{"formula": "tetragonal V5Ge2Bi", "sg": "I4/mcm", "xc": "ML-DFT-r2SCAN", "plasma energy [eV]": 1.70}
{"formula": "tetragonal Ca3Ag2Sn", "sg": "P4/mmm", "xc": "ML-DFT-r2SCAN", "plasma energy [eV]": 5.11}
{"formula": "rhombohedral AlSnTe2", "sg": "R-3m", "xc": "ML-DFT-r2SCAN", "plasma energy [eV]": 4.91}
{"formula": "tetragonal Hf4Zr3N", "sg": "I4/mmm", "xc": "ML-DFT-r2SCAN", "plasma energy [eV]": 3.13}
{"formula": "cubic Zr2MoRh", "sg": "Fm-3m", "xc": "ML-DFT-r2SCAN", "plasma energy [eV]": 5.46}
{"formula": "orthorhombic FeRhIr4", "sg": "Pmmm", "xc": "ML-DFT-r2SCAN", "plasma energy [eV]": 4.92}
{"formula": "monoclinic Ta2Al4V2CuNi2Pd", "sg": "Pm", "xc": "ML-DFT-r2SCAN", "plasma energy [eV]": 1.86}
{"formula": "orthorhombic Fe5Mo6Al", "sg": "Immm", "xc": "ML-DFT-r2SCAN", "plasma energy [eV]": 3.18}